Machine-learning estimates (not calculations)

ML-r2SCAN with HSE06 band edges run on Rh2Sb on 4H-SiC(0001) (remark: this method failed a lab check) finished: n-type barrier height = 1.37 eV
ML-r2SCAN with HSE06 band edges run on Sc5Si3/Si(111) contact, with segregated Pd (remark: this method failed a lab check) finished: n-type barrier height = 0.26 eV